ML estimates for real and hypothetical materials (not calculations).

ML-r2SCAN+U run on Cr7NiF12 [R-3] finished: isochoric specific heat capacity (298 K) = 0.673 J/g·K
ML-r2SCAN run on Mn2ZnCe8 [P2_1/c] finished: isochoric specific heat capacity (298 K) = 0.217 J/g·K
ML-r2SCAN+rVV10 run on Ni2H22C24N2O15 [Cc] finished: isochoric specific heat capacity (298 K) = 0.952 J/g·K
ML-r2SCAN run on Ca3OsN3 [C2/m] finished: isochoric specific heat capacity (298 K) = 0.404 J/g·K